Estimates for ideal, clean interfaces

crystal, functional, remark, work of separation (WoS) [J m-2]
Pm-3n V3Si(100) on Fd-3m Ge(111), ML-estimated r²SCAN+rVV10, this method failed a lab check: work of separation, 2.9
MoGe₂(001) [Pnma]/Ni₂Ge(100) [Pnma] interface, ML-estimated r²SCAN+rVV10, -, 2.9
Ba₃SiO₅(001) [I4/mcm]/BaNiF₆(10-10) [R-3m] interface, ML-estimated r²SCAN+rVV10, -, 1.1
Cu₂GeTe₃(121) [Imm2]/SiO₂(10-10) [P3₂21] interface, ML-estimated r²SCAN+rVV10, this method failed a lab check: work of separation, 1.7
La₄Ti₃O₁₂(0001) [R-3]/ZnF₂(101) [P4₂/mnm] interface, ML-estimated r²SCAN+rVV10, -, 0.8
I-42d CuPN2(100) on R-3m Sr2NI(10-14), ML-estimated r²SCAN+rVV10, -, 2.3
Pa-3 PdAs2(110) on Fd-3m ZrMo2(110), ML-estimated r²SCAN+rVV10, -, 3.8
AuSn(0001) [P6₃/mmc]/Zr₅Te₄(100) [I4/m] interface, ML-estimated r²SCAN+rVV10, -, 1.3
YSb(100) [Fm-3m]/Ti₈C₅(01-12) [R-3m] interface, ML-estimated r²SCAN+rVV10, -, 2
TiN(100) [Fm-3m]/BaCl₂(100) [Pnma] interface, ML-estimated r²SCAN+rVV10, this method failed a lab check: work of separation, 0.4
Nb₂GaC(0001) [P6₃/mmc]/Pd(100) [Fm-3m] interface, ML-estimated r²SCAN+rVV10, -, 5.5
VIr₃(110) [Pm-3m]/LiGa(110) [Fd-3m] interface, ML-estimated r²SCAN+rVV10, -, 3.8